Approximate values from a learned model for materials that may not exist (not simulated directly)

| Compound | Space group | System | Functional | Remark | Result |
|---|---|---|---|---|---|
| Na8Mg3Ni9Bi4O32 | R-3 | - | ML-r2SCAN+U | - | G 49 GPa |
| tetragonal silver aluminum sulfide (AgAlS₂) | I4̄2d | vacancy on the S sublattice | ML-DFT-HSE06 | further charges may be stable | (0/-) defect level above the top of the valence band 2.7 eV |
| Cu₂Sb/GaSb(100) Schottky contact | - | - | ML-DFT-r2SCAN | - | specific interface energy γi 0.5 J m-2 |
| MoSe₂ monolayer/Ti₂CCl₂ interface | - | - | ML-r2SCAN+rVV10 with HSE06 band edges | this method failed a lab check | φBn 0.9 eV |
| A15 tungsten | - | Be at infinite dilution | ML-DFT-r2SCAN | - | solution energy E_sol (elemental solute reference) 0.4 eV |
| triclinic Ca₁₈Bi₄Sb₂Se₁₈S₉ | P1̄ | - | ML-r2SCAN+rVV10 | - | bulk modulus 51 GPa |
| tetragonal Na₄CuTa₅O₁₅Cl | P4 | - | ML-DFT-r2SCAN | - | hole mass 5 m_e |
| Sr23Si8XeO40 | P4 | - | ML-DFT-r2SCAN | - | r2SCAN high-frequency relative permittivity 3.2 |
| AlAs0.625Sb0.375/In0.6875Ga0.3125P on GaSb(001) | - | - | ML-HSE06 with spin–orbit coupling | this method failed a lab check | conduction band offset (In₀.₆₈₇₅Ga₀.₃₁₂₅P relative to AlAs₀.₆₂₅Sb₀.₃₇₅) -0.5 eV |
| tetragonal HfO₂(100) on MgSc₂S₄(110) | - | - | ML-r2SCAN+rVV10 | this method failed a lab check | ideal work of separation 1.3 J m-2 |
| SmScB | I4/mmm | (001) surface | ML-DFT-r2SCAN | - | work function 2.9 eV |
| tetragonal intermetallic Sr₂Mg₄InSn₃ | P4̄m2 | - | ML-DFT-r2SCAN | - | bulk resistivity at room temperature 27 micro-ohm cm |
| B₂O₃(011̄1)–Cu(111) interface | - | - | ML-r2SCAN+rVV10 | this method failed a lab check | ideal work of separation 0.4 J m-2 |
| orthorhombic Lu₃Al₄GaO₁₂ (lutetium aluminum gallium oxide) | Cmc2₁ | - | ML-r2SCANh | - | static dielectric constant 12 |
| tetragonal yttrium niobate (YNbO₄) | I4₁/a | vacancy on the Y sublattice, under the most favorable growth conditions for the defect | ML-r2SCAN with HSE06 band edges | further charges may be stable | formation energy for EF in the middle of the band gap 1.8 eV |
| Pr3MgZnRh3S11 | R-3 | at 300 K | ML-DFT-r2SCAN | - | kL (no isotope scattering) 1.5 W/(m·K) |
| film of Pd₃Ti on a-HfSiO₄ | - | - | ML-DFT-r2SCAN | a learned potential made the glass | unrelaxed work of separation 1.1 J m-2 |
| rhombohedral SrHf₃C₂N₂(011̄8) slab | R3̄m | - | ML-RPBE | - | DFT (RPBE) adsorption energy for N* -0.4 eV |
| BaBr₂(001) on CaIn₂P₂(0001) | - | - | ML-r2SCAN+rVV10 | this method failed a lab check | ideal work of separation 0.6 J m-2 |
| ScGa₂/4H-SiC(0001) Schottky contact | - | - | ML-r2SCAN with HSE06 band edges | this method failed a lab check | φBn 1.2 eV |
| tetragonal Cs₅Mg₂Al₂SiHO₁₀ | P4₂ | - | ML-DFT-r2SCAN | - | static dielectric constant 9 |
| cubic HgAl₈B₁₄ (mercury aluminum boride) | Fm3̄m | - | ML-DFT-r2SCAN | - | predicted bandgap 0.0 eV |
| film of Ba₂Nb₅O₉(001) on InGaAs₂(112) [zincblende (110)] | - | - | ML-r2SCAN+rVV10 with HSE06 band edges | this method failed a lab check | φBn -0.1 eV |
| FeCo3Be4 | P4/mmm | (001) surface | ML-DFT-r2SCAN | - | surface energy γ 2.4 J m-2 |
| Nb₃B₂(100) on Cu₂CdSiS₄(110) | - | - | ML-r2SCAN+rVV10 | this method failed a lab check | ideal work of separation 2.3 J m-2 |
| monoclinic C₂H₁₀As₂N₂O₄ | C2/c | - | ML-DFT-HSE06 | - | predicted bandgap 4.9 eV |
| PS2 | C2/m | - | ML-rev-vdW-DF2 | - | formation energy per atom -0.1 eV/atom |
| triclinic AlInGa₂As₂P₂(100) slab | P1̄ | - | ML-DFT-r2SCAN | - | surface energy γ 0.7 J m-2 |
| Sr2TiSnO6 | Pm | - | ML-DFT-HSE06 | - | electronic contribution to the dielectric constant 4.2 |
| orthorhombic SmBS₃ | Pna2₁ | native S interstitial | ML-DD-RSH-CAM | further charges may be stable; 4f levels left out | (+/0) defect level above the top of the valence band 1.0 eV |
| rhombohedral Sr₂BiI (strontium bismuth iodide) | R3̄m | - | ML-HSE06 with spin-orbit coupling | - | predicted bandgap 1.2 eV |
| Fm-3m GeTe(100) on Pm-3m Ca3PN(110) | - | - | ML-r2SCAN+rVV10 with HSE06 band edges | - | valence band offset (GeTe relative to Ca₃PN) -0.1 eV |